Machine-learning estimates, not calculations

cubic CoSi (110)/tetragonal Mo₅Ge₃ (110) interface by ML-r²SCAN+rVV10 => work of separation 3.48 J/m²
CaTiO₃ (001) covered by CuAu (101) by ML-r²SCAN+rVV10 (remark: this method failed a lab check: a work of adhesion's change between two substrates) => work of separation 0.76 J/m²
cubic Au (111)/cubic TiN (100) interface by ML-r²SCAN+rVV10 => work of separation 1.56 J/m²
orthorhombic ZrSi₂ (001)/trigonal Si₃N₄ (101̄0) interface by ML-r²SCAN+rVV10 (remark: this method failed a lab check: work of separation) => work of separation 2.31 J/m²